Properties predicted by machine learning for known or invented materials.

Zn₃B₆O₁₁F₂ (P2₁, #4), (001) face, from the bulk band edges by ML-r2SCAN -> IP 8.3 eV
amorphous Tm0.8Nb0.2O1.7 on 4H-SiC by ML-r2SCAN with hybrid band edges (remark: a learned potential made the glass; this method failed a lab check; 4f levels left out) -> conduction-band edge of Tm₀.₈Nb₀.₂O₁.₇ above that of 4H-SiC 0.0 eV
Sc₄Mn₃LaO₁₂ (Im-3, #204), neutral point defect V_O, in the oxygen-rich limit by ML-r2SCAN+U -> formation energy E_f 5.0 eV
Ni₂₁Zn₈Mg₁₆Ca₂Ge₁₈ (Im-3m, #229), (211) face by ML-r2SCAN -> E_vac − E_F 3.9 eV